Machine-learning estimates, not calculations

θ-Al2O3, nearest-neighbor pair of a vacant oxygen site and substitutional boron on the aluminum sublattice; ML-HSE06; binding energy (positive if they attract) (between neutral defects) 0.28 eV
4H-SiC [P63mc], Co on C's site next to O on C's site; ML-estimated HSE06; binding energy of the pair in charge state +2 0.57 eV
rock-salt MgO, Ba on the Mg site paired with a Na interstitial; surrogate HSE06; pair binding energy (Ba_Mg(+1) + Na_i(+1) → Ba_Mg–Na_i(+2)) -0.21 eV
wurtzite GaN [P63mc], Y occupying one Ga site in the first coordination shell of substitutional C on the Ga site; ML-estimated HSE06; complex binding energy for total charge +2 0.79 eV
ZrO2, As_Zr with a neighbouring V_Zr, q = -3, tetragonal; ML-predicted r2SCAN; kinetic barrier to long-range diffusion 2.93 eV
c-Si, defect pair of a vanadium interstitial and a substitutional Pt impurity; ML-predicted HSE06 (remark: shallow levels aren't counted); (+2/+1) CTL above the VBM 0.04 eV
β-Ga2O3, interstitial O and the Ga vacancy on neighbouring sites; ML-estimated HSE06; energy released by the reaction v_Ga(-2) + O_i(0) → v_Ga–O_i(-2) 1.55 eV
wurtzite ZnO, nearest-neighbor pair of a Sb atom occupying a Zn site and As at an O site; surrogate HSE06 (remark: shallow levels aren't counted); transition level above valence band (+2/+1) 1.92 eV
wurtzite AlN, C_N-Cl_i pair; ML-estimated HSE06; charge-conserving binding energy for C_N(0) + Cl_i(+1) → C_N–Cl_i(+1) 1.36 eV
SiO2 [P3221], vacancy-mediated As_O (V_O partner) with charge +1, α-quartz; estimated r2SCAN; kinetic barrier to long-range diffusion 3.93 eV
gallium phosphide [F-43m], interstitial vanadium diffusion, zinc-blende, neutral; estimated r²SCAN; migration barrier 1.06 eV
cubic In2O3, In monovacancy directly beside one Li atom in place of a host In atom; estimated HSE06 (remark: shallow levels aren't counted); transition level below conduction band (0/-1) 1.18 eV
rutile SnO2, F on the O site paired with a Ti atom occupying a Sn site; ML-estimated HSE06 (remark: shallow levels aren't counted); ε(+2/+1) referenced to the valence band edge 0.06 eV
zinc-blende GaAs, W at a site normally held by Ga and a single Ni interstitial side by side; surrogate HSE06; charge-conserving binding energy for W_Ga(+2) + Ni_i(+1) → W_Ga–Ni_i(+3) -0.04 eV
ferroelectric orthorhombic HfO2, Br on O's site next to Sc on Hf's site; ML-estimated HSE06; binding energy of the neutral pair 5.3 eV
anatase (TiO2), first-neighbour pair formed by Zr at a site normally held by Ti and Cl at an interstitial site; surrogate HSE06; energy released by the reaction Zr_Ti(0) + Cl_i(0) → Zr_Ti–Cl_i(0) 0.08 eV
zinc-blende GaSb [F-43m], B occupying one Ga site next to a single Ba atom replacing Ga; ML-predicted HSE06; fixed-charge binding energy for B_Ga(0) + Ba_Ga(-1) → B_Ga–Ba_Ga(-1) 0.34 eV
Ge [Fd-3m], +1 state of the Sb interstitial, diamond-cubic; ML-estimated HSE06; kinetic barrier to long-range diffusion 0.98 eV
hexagonal La2O3, germanium atom occupying a lanthanum site paired with substitutional nitrogen on the oxygen sublattice; ML-predicted HSE06; equilibrium binding energy at the conduction band's bottom 0 eV
β-Si3N4, complex of Sn in place of one Si atom and Ti replacing a Si atom; ML-estimated HSE06; binding energy associated with Sn_Si(-2) + Ti_Si(-1) → Sn_Si–Ti_Si(-3) -0.58 eV
zinc-blende ZnS, As_i with charge -1; ML-r2SCAN; energy barrier for diffusion (excluding formation) 0.89 eV
ZB InP, Cu on In's site next to Nb on In's site; ML-HSE06; energy released by the reaction Cu_In(-2) + Nb_In(+1) → Cu_In–Nb_In(-1) 0.68 eV
zircon, ZrSiO4, In(i) in the +3 charge state; surrogate r2SCAN; migration barrier 0.37 eV
Hf0.5Zr0.5O2 in hafnia's polar orthorhombic form, with Hf and Zr in alternate (001) planes, first-neighbour pair formed by substitutional Si on the Hf site and Ga substituting for O; estimated HSE06; binding energy (positive if they attract) (Fermi level at the conduction band's bottom) 0.49 eV